Machine-learning estimates, not calculations

crystal & symmetry & system & method & remark & result \\
\hline
m-zirconium dioxide & - & substitutional Cu on the Zr site paired with substitutional Al on the Zr site & surrogate HSE06 & - & association energy for n-type limit, EF = Ec (positive if bound) -0.03 eV \\
BAs & F-43m & N migration by the interstitial mechanism, zinc-blende, charge 0 & ML-r²SCAN & - & migration barrier 1.56 eV \\
zinc-blende Si0.5Ge0.5 & No. 216 & substitutional Sc on the Si site paired with substitutional As on the Ge site, ordered alloy phase & ML-HSE06 & - & association energy for neutral defects (positive if bound) 1.92 eV \\
diamond-cubic germanium & No. 227 & Zn at a substitutional site paired with Al at a substitutional site & ML-estimated HSE06 & - & association energy for Al_Ge′ + Zn_Ge′′ + 2 h⁺ -> (Al_Ge–Zn_Ge)′ (positive if bound) -0.13 eV \\
cubic Sc2O3 & Ia-3 & N on O's site next to interstitial Cr & ML-estimated HSE06 & - & association energy for N_O^× + Cr_i^••• -> (N_O–Cr_i)^••• (positive if bound) 0.83 eV \\
monoclinic IGZO (InGaZnO4) & No. 10 & substitutional Sn on the Zn site paired with substitutional Si on the Zn site, ordered alloy phase & surrogate HSE06 & shallow levels aren't counted & transition level ε(+4/+2) measured down from the CBM 0.51 eV \\
cubic Y2O3 & Ia-3 & C on O's site next to C on O's site & ML-predicted HSE06 & shallow levels aren't counted & transition level ε(-2/-4) measured down from the CBM 0.48 eV \\
ceria (cerium dioxide) & No. 225 & native O interstitial paired with substitutional Sc on the Ce site & ML-HSE06 & - & association energy for neutral defects (positive if bound) 0.94 eV \\
anatase titanium dioxide & - & substitutional Ta on the Ti site paired with substitutional Mg on the Ti site & surrogate HSE06 & shallow levels aren't counted & transition level ε(+1/-1) measured down from the CBM 2.59 eV \\
4H-silicon carbide & - & substitutional O on the Si site paired with substitutional Cl on the C site & surrogate HSE06 & shallow levels aren't counted & transition level ε(+3/+2) measured from the VBM 1.17 eV \\
alpha-beryllium oxide & - & substitutional Ta on the Be site paired with substitutional B on the Be site & ML-estimated HSE06 & - & association energy for B_Be′ + Ta_Be′′ -> (B_Be–Ta_Be)′′′ (positive if bound) 2.32 eV \\
wurtzite gallium nitride & - & substitutional Na on the Ga site paired with substitutional Mn on the Ga site & surrogate HSE06 & - & association energy for Mn_Ga^• + Na_Ga′ -> (Mn_Ga–Na_Ga)^× (positive if bound) 1.56 eV \\
zircon-type ZrSiO4 & - & diffusion of O-site C via O vacancies, q = 0 & surrogate r²SCAN & - & migration barrier 2.58 eV \\
rock-salt titanium nitride & - & diffusion of N-site Cl via N vacancies & ML-estimated r²SCAN & - & migration barrier 3.59 eV \\
wurtzite AlN & P63mc & Sr on Al's site next to interstitial Na & ML-predicted HSE06 & shallow levels aren't counted & transition level ε(+2/+1) measured from the VBM 0.3 eV \\
alpha-Al2O3 & R-3c & C on Al's site next to interstitial Cu & ML-estimated HSE06 & - & association energy for C_Al′′′ + Cu_i^• -> (C_Al–Cu_i)′′ (positive if bound) 4.01 eV \\